{"formula": "Bi2NiPtO6", "sg": "P1", "xc": "ML-r2SCAN", "estimated direct-gap volume deformation potential aV [eV]": -0.02}